Estimated by a model fitted to DFT

| Formula | Theory | Remark | Result |
|---|---|---|---|
| Pm-3m TbZn(111) on Fd-3m C(111) | ML-r²SCAN+rVV10 | this method failed a lab check: work of separation | work of interfacial separation 4.49 J/m^2 |
| Bi3Se4(0001) deposited on cubic TaN(100) | ML-r²SCAN+rVV10 | - | work of interfacial separation 1.33 J/m^2 |
| V(100) deposited on BaSb2O6(11-20) | ML-r²SCAN+rVV10 | this method failed a lab check: work of separation | work of interfacial separation 3.94 J/m^2 |
| NiSi(011) deposited on TiH2(101) | ML-r²SCAN+rVV10 | - | work of interfacial separation 2.35 J/m^2 |
| SrO(100) deposited on TaON(100) | ML-r²SCAN+rVV10 | - | work of interfacial separation 0.99 J/m^2 |
| TaGe2(0001) deposited on Pd4S(100) | ML-r²SCAN+rVV10 | - | work of interfacial separation 3.71 J/m^2 |
| Pm-3m ZrRu(110) on Pm-3n V3Si(110) | ML-r²SCAN+rVV10 | - | work of interfacial separation 4.59 J/m^2 |
| HfS2(0001) deposited on cubic C(111) | ML-r²SCAN+rVV10 | - | work of interfacial separation 2.11 J/m^2 |
| NbGe2(10-10) deposited on Cr(110) | ML-r²SCAN+rVV10 | - | work of interfacial separation 3.41 J/m^2 |
| Ir(110) deposited on VNi3(001) | ML-r²SCAN+rVV10 | - | work of interfacial separation 5.86 J/m^2 |
| CoGa3(100) deposited on Ti3SiC2(10-12) | ML-r²SCAN+rVV10 | - | work of interfacial separation 2.62 J/m^2 |
| K(110)–C-terminated antiperovskite-structured Ti3AlC(111) interface | ML-r²SCAN+rVV10 | this method has passed no lab check, and failed one on pairs that react | work of separation (WoS) 1.27 J/m^2 |